Surrogate-model predictions

Be(0001) deposited on YB6(111) (calcium hexaboride structure) by surrogate r²SCAN+rVV10 (remark: this method has passed no lab check, and failed one on pairs that react) => work of separation 2.44 J/m²
hexagonal TaB2(10-12) on top of cubic CdS(110) by surrogate r²SCAN+rVV10 (remark: this method failed a lab check: work of separation) => work of separation 1.87 J/m²
I4/mcm Mo5Si3(110) on R-3m RbErO2(10-14) by surrogate r²SCAN+rVV10 (remark: this method failed a lab check: work of separation) => work of separation 1.28 J/m²
W(100) [Pm-3n] on top of cubic Mo3Al2C(100) by surrogate r²SCAN+rVV10 => work of separation 5.61 J/m²
cubic TbZn(110) on top of trigonal TiSe2(0001) by surrogate r²SCAN+rVV10 => work of separation 1.8 J/m²
cubic CoSi2(111) on top of cubic TmIn3(100) by surrogate r²SCAN+rVV10 => work of separation 2.39 J/m²
Al3Sc(111) on PtSi(210) (MnP structure) by surrogate r²SCAN+rVV10 (remark: this method has passed no lab check, and failed one on pairs that react) => work of separation 2.47 J/m²
Ba(110) deposited on HfO2(111) (baddeleyite structure) by surrogate r²SCAN+rVV10 (remark: this method failed a lab check: a work of adhesion's change between two substrates) => work of separation 0.89 J/m²
trigonal Co2AlSi2(11-20) on top of tetragonal Ga2AsP(100) [zincblende (110)] by surrogate r²SCAN+rVV10 (remark: this method failed a lab check: work of separation) => work of separation 1.87 J/m²
Pb(111) on MoN(10−11) (δ-MoN structure) by surrogate r²SCAN+rVV10 (remark: this method has passed no lab check, and failed one on pairs that react) => work of separation 1.65 J/m²
TiSi2(010) [Cmcm] on top of cubic Co2MnSi(111) by surrogate r²SCAN+rVV10 => work of separation 4.61 J/m²
Cmcm HfSi2(010) on Im-3m Li(110) by surrogate r²SCAN+rVV10 => work of separation 2.36 J/m²